Estimates, from a fitted model

Columns: ML-estimated enthalpy of formation from the elements [eV/at.]; ML-estimated volume per atom [Å³]
Ni2HfGe is -0.66, 13.83
Cu3O2 (P-421m) is -0.65, 12.23
Sr2Br3ClO13 is -0.82, 15.72
PdCo6 is -0.02, 11.68
MgK4(ClO)2 (C2/m) is -2.07, 23.0
AsAu5 is 0.06, 17.53
Mo4N (Pm-3m) is -0.12, 13.26
OsSb1.92Ge0.08 (Pnnm, orthorhombic) is -0.09, 21.1
TbOF is -4.21, 13.45
HfSn1.55Pd1.45 is -0.73, 19.20
K4Re2Sb3Br21 is -0.96, 33.4
F12Fe is -0.79, 14.36
Cs2KGdCl6 (Fm-3m) is -2.48, 34.6
Rb3N is 0.08, 44.1
Cs2LiLuCl6 is -2.49, 28.4
rhodium mononitride is 0.08, 10.16
La2In3As3P2 is -0.86, 25.7
Ti2Ga4Ag2O11 is -2.20, 11.49
YPd (Cmcm, orthorhombic) is -0.87, 21.9
PrCd3 is -0.36, 24.3
CdBaF4 is -3.28, 16.01
Nb2Fe5O10 is -2.06, 11.08
Ga2Se4Sr (Cccm) is -1.23, 26.8
InCl3 is -1.40, 26.5